| Formula | Functional | Remark | Static k value |
|---|---|---|---|
| amorphous Hf64La29Al7 oxynitride with 50% N | ML-r²SCAN | a learned potential made the glass | 24.0 |